## La2IrAl7 intermetallic (P-4m2)
ML-DFT (r2SCAN) results
luminous transmittance of a 10 nm thick film: 18.2 %

## MoZr2BCN (Cmcm)
ML-DFT (r2SCAN) results
imaginary dielectric function ε_2 (interband only) at 1 eV: 29.3

## cesium rubidium cadmium bromide (CsRbCdBr4) (P21/m)
ML-r²SCAN+rVV10 shifted to the HSE06 gap results
direct absorption onset at α = 10 μm⁻¹: 5.19 eV

## calcium cadmium nitride (Ca2CdN2) (Cmc21)
ML-DFT (r2SCAN) results
polaronic electron mass: 0.246 m₀